Estimated by a model fitted to DFT

| crystal | space group | system | theory | result |
|---|---|---|---|---|
| zinc-blende indium phosphide | - | defect pair of a F interstitial and a F interstitial (F_i–F_i) | surrogate HSE06 | binding energy of the complex (positive means attraction) for EF at the CBM -0.08 eV |
| zinc-blende GaAs | F-43m | interstitial N next to interstitial O | estimated HSE06 | binding energy of the complex (positive means attraction) for EF at the CBM 0.64 eV |
| hexagonal lanthanum oxide | - | defect pair of N substituting for O and a Li interstitial (N_O–Li_i) | surrogate HSE06 | binding energy of the complex (positive means attraction) for N_O (q = +4) + Li_i (q = +1) → (N_O-Li_i) (q = +5) -0.26 eV |
| 4H-SiC | P63mc | B on Si's site next to O on Si's site | estimated HSE06 | binding energy of the complex (positive means attraction) for B_Si (q = -1) + O_Si (q = +2) → (B_Si-O_Si) (q = +1) 1.49 eV |
| diamond cubic Si | Fd-3m | Li on Si's site next to interstitial Si | ML-predicted HSE06 | binding energy of the complex (positive means attraction) for EF at the VBM 3.67 eV |
| zincite (zinc oxide) | - | defect pair of Nb substituting for Zn and a Li interstitial (Nb_Zn–Li_i) | ML-estimated HSE06 | binding energy of the complex (positive means attraction) for Nb_Zn (q = +3) + Li_i (q = +1) → (Nb_Zn-Li_i) (q = +4) -1.32 eV |
| zinc-blende SiGe | - | defect pair of Al substituting for Si and As substituting for Ge (Al_Si–As_Ge), ordered alloy | ML-estimated HSE06 | binding energy of the complex (positive means attraction) for EF at the VBM 0.66 eV |
| alpha-quartz SiO2 | P3221 | interstitial Na next to interstitial O | ML-HSE06 | binding energy of the complex (positive means attraction) for neutral defects 4.86 eV |
| hafnium silicate | No. 141 | defect pair of Ag substituting for Si and Y substituting for Hf (Ag_Si–Y_Hf) | ML-HSE06 | binding energy of the complex (positive means attraction) for Ag_Si (q = +1) + Y_Hf (q = -1) → (Ag_Si-Y_Hf) (q = 0) 0.49 eV |
| 2H-tungsten disulfide | No. 194 | defect pair of Ga substituting for W and Y substituting for W (Ga_W–Y_W) | estimated HSE06 | binding energy of the complex (positive means attraction) for EF at the VBM 0.94 eV |
| wurtzite AlN | P63mc | Ga on Al's site next to interstitial Al | ML-predicted HSE06 | binding energy of the complex (positive means attraction) for neutral defects 0.43 eV |
| wurtzite gallium nitride | No. 186 | defect pair of P substituting for N and a Mn interstitial (P_N–Mn_i) | surrogate HSE06 | binding energy of the complex (positive means attraction) for neutral defects 0.21 eV |